Properties predicted by machine learning for real and hypothetical materials (not first-principles results)

Task: estimate the ML-HSE06 + spin-orbit coupling result for the AlSb/InP heterojunction grown on InP(110) (remark: this method failed a lab check).
Answer: band offset CBM(InP) − CBM(AlSb) -0.44 eV